Ga1 N4 P1 Zn2 in Pc, monoclinic, neutral N monovacancy, under nitrogen-rich conditions by ML-r2SCAN → defect formation energy 3.74 eV
HfCoAl2 in Cmcm, neutral Al vacancy, Al-rich by ML-r2SCAN → defect formation energy 3.16 eV
barium lanthanum yttrium oxide (BaLaYO₄) in Pnma, orthorhombic, neutral Ba monovacancy, under barium-rich conditions by ML-r2SCAN → defect formation energy 8.03 eV
Sr₄Ag₃Mg intermetallic in Cm, monoclinic, neutral Sr monovacancy, under strontium-rich conditions by ML-r2SCAN → defect formation energy 1.31 eV
Ti3ON in R-3, neutral O vacancy, O-rich by ML-PBEsol → defect formation energy 5.40 eV
rubidium neodymium oxide (Rb₅NdO₄) in Pbca, orthorhombic, neutral O monovacancy, under oxygen-rich conditions by ML-r2SCAN → defect formation energy 4.89 eV
Bi2 C1 Ta2 in R-3m, rhombohedral, neutral Bi monovacancy, under bismuth-rich conditions by ML-r2SCAN → defect formation energy 1.07 eV
C2 Ca1 Mg1 O6 in C2/c, monoclinic, neutral Mg monovacancy, under magnesium-rich conditions by ML-r2SCAN → defect formation energy 10.27 eV
Na3PO3Se in R3c, neutral Se vacancy, Se-rich by ML-r2SCAN → defect formation energy 2.96 eV
SrZr2N2 in Immm, neutral N vacancy, N-rich by ML-r2SCAN → defect formation energy 4.32 eV
indium molybdenum technetium selenide (InMo₃Tc₃Se₈) in R3, rhombohedral, neutral Mo monovacancy, under molybdenum-rich conditions by ML-r2SCAN → defect formation energy 2.28 eV
manganese iron sulfide (Mn₃FeS₆) in R-3, rhombohedral, neutral S monovacancy, under sulfur-rich conditions by ML-r2SCAN → defect formation energy 1.39 eV
Dy6Ge2PS3 in C2/m, neutral P vacancy, P-rich by ML-r2SCAN+rVV10 → defect formation energy 4.62 eV
TiNb2Al3Cr3C3 in P2/m, neutral C vacancy, C-rich by ML-r2SCAN → defect formation energy 1.79 eV
Sc₆Cu₅ intermetallic in Immm, orthorhombic, neutral Cu monovacancy, under copper-rich conditions by ML-r2SCAN → defect formation energy 1.08 eV
calcium rhodium fluoride (CaRhF₆) in R-3, rhombohedral, neutral F monovacancy, under fluorine-rich conditions by ML-r2SCAN → defect formation energy 3.19 eV